Estimated by a model fitted to DFT

{"compound": "wurtzite AlN", "space_group": "P63mc", "system": "W on Al's site next to a vacancy of Al", "method": "surrogate HSE", "remark": "shallow levels aren't counted", "transition level below conduction band (0/-1) [eV]": 2.63}
{"compound": "alpha-quartz germanium dioxide", "space_group": "P3_121, no. 152", "system": "O vacancy complexed with a Ca atom occupying a Ge lattice site", "method": "ML-predicted HSE", "remark": "shallow levels aren't counted", "transition level below conduction band (-1/-2) [eV]": 1.26}
{"compound": "α-tin monoxide", "system": "N atom occupying an O lattice site complexed with a Hf atom occupying a Sn lattice site", "method": "estimated HSE", "remark": "shallow levels aren't counted", "transition level below conduction band (0/-1) [eV]": 0.38}
{"compound": "2H-WSe2", "space_group": "P63/mmc", "system": "Cd on W's site next to Ti on W's site", "method": "estimated HSE", "remark": "shallow levels aren't counted", "transition level below conduction band (0/-1) [eV]": 1.24}
{"compound": "HZO", "space_group": "Pc, no. 7", "system": "Sr atom occupying a Hf lattice site complexed with a Lu atom occupying a Zr lattice site, chemically ordered alloy", "method": "ML-HSE", "remark": "shallow levels aren't counted", "transition level below conduction band (0/-1) [eV]": 4.7}
{"compound": "zinc-blende ZnSe", "space_group": "F-43m, no. 216", "system": "interstitial C atom complexed with an In atom occupying a Zn lattice site", "method": "ML-predicted HSE", "remark": "shallow levels aren't counted", "transition level below conduction band (+1/0) [eV]": 1.07}
{"compound": "alpha-quartz silica", "system": "interstitial Li atom complexed with an interstitial Li atom", "method": "surrogate HSE", "remark": "shallow levels aren't counted", "transition level below conduction band (+2/0) [eV]": 2.81}
{"compound": "β-silicon nitride", "space_group": "P6_3/m, no. 176", "system": "Be atom occupying a Si lattice site complexed with an Al atom occupying a Si lattice site", "method": "surrogate HSE", "remark": "shallow levels aren't counted", "transition level below conduction band (0/-1) [eV]": 5.2}
{"compound": "monoclinic ZrO2", "space_group": "P21/c", "system": "B on Zr's site next to Si on Zr's site", "method": "estimated HSE", "remark": "shallow levels aren't counted", "transition level below conduction band (-1/-3) [eV]": 0.27}
{"compound": "ZrSiO4", "space_group": "I41/amd", "system": "Al on Si's site next to Y on Zr's site", "method": "ML-predicted HSE", "remark": "shallow levels aren't counted", "transition level below conduction band (0/-1) [eV]": 5.88}
{"compound": "diamond cubic silicon", "space_group": "Fd-3m, no. 227", "system": "interstitial Ni atom complexed with substitutional Pt", "method": "surrogate HSE", "remark": "shallow levels aren't counted", "transition level below conduction band (0/-1) [eV]": 0.32}
{"compound": "alpha-Al2O3", "space_group": "R-3c", "system": "Cu on Al's site next to interstitial H", "method": "ML-predicted HSE", "remark": "shallow levels aren't counted", "transition level below conduction band (+2/+1) [eV]": 7.98}